In0.5625Al0.3125Ga0.125Sb/Al0.1875In0.8125As heterojunction on a (001) In0.375Ga0.625Sb substrate / ML-HSE06 + spin-orbit coupling (remark: this method failed a lab check) / electron barrier from the first layer into the second -0.9 eV
amorphous Hf74Zr13Al13 oxynitride with 19% N / ML-r2SCAN+rVV10 (remark: a learned potential made the glass) / density 8.6 g/cm³
titanium manganese cobalt oxide TiMnCo4O8 (space group No. 6), for T = 300 K / ML-r2SCAN+U / isotopically pure lattice thermal conductivity 12 W/(m K)
hafnium tungsten carbide HfW4C5 (space group No. 166) / ML-r²SCAN / mean linear thermal expansion at 300 K 4 ppm/K